Estimated by a model fitted to DFT

[ML-predicted r2SCAN+rVV10] Ibam V6Si5(110) on R-3 ZnGeO3(0001) (remark: this method failed a lab check: work of separation): work of separation = 1.25 J/m²
[ML-predicted r2SCAN+rVV10] cubic LaPd3 (111)/rhombohedral CaPtF6 (01-12) (remark: this method failed a lab check: work of separation): work of separation = 2.04 J/m²
[ML-predicted r2SCAN+rVV10] bcc Nb (110)/cubic Nb3Ge (110): work of separation = 4.2 J/m²
[ML-predicted r2SCAN+rVV10] Fm-3m Ag(110) on Amm2 BaTiO3(010) (remark: this method failed a lab check: work of separation): work of separation = 0.9 J/m²